Estimated by a model fitted to DFT

## NbTe4 (110) on a TmMg (100) substrate
ML-predicted r²SCAN+rVV10 results
interfacial work of separation: 2.61 J/m²

## Bi (01-12) on an YPd3 (110) substrate
ML-predicted r²SCAN+rVV10 results
interfacial work of separation: 2.27 J/m²

## NbRh3 (100) on an Ag (100) substrate
ML-predicted r²SCAN+rVV10 results
interfacial work of separation: 3.28 J/m²

## Cu3Ge (100) on a Co2Si (001) substrate
ML-predicted r²SCAN+rVV10 results
interfacial work of separation: 2.97 J/m²

## CuAlSe2 (110) on a SrZnO2 (101) substrate
ML-predicted r²SCAN+rVV10 results
interfacial work of separation: 0.99 J/m²

## NdCd (110) on a B13C2 (01-15) substrate
ML-predicted r²SCAN+rVV10 results
interfacial work of separation: 3.11 J/m²

## I4/mcm Ta5Si3(211) on Pm-3m TbZn(110)
ML-predicted r²SCAN+rVV10 results
interfacial work of separation: 3.02 J/m²

## Pt3Ge (101) on a HfIr3 (110) substrate
ML-predicted r²SCAN+rVV10 results
interfacial work of separation: 4.27 J/m²

## Fm-3m LaS(100) on Pm-3m Pd3Sn(111)
ML-predicted r²SCAN+rVV10 results
interfacial work of separation: 1.98 J/m²

## Cu2SnTe3 (010) on an Ag2F (10-10) substrate
ML-predicted r²SCAN+rVV10 results
interfacial work of separation: 0.72 J/m²

## P63/mcm Hf5Al3N(10-10) on Fd-3m ZnAl2S4(110)
ML-predicted r²SCAN+rVV10 results
remark: this method failed a lab check: work of separation
interfacial work of separation: 1.55 J/m²

## Sb (0001)/MgO (110) interface
ML-predicted r²SCAN+rVV10 results
remark: this method failed a lab check: a work of adhesion's change between two substrates
interfacial work of separation: 0.54 J/m²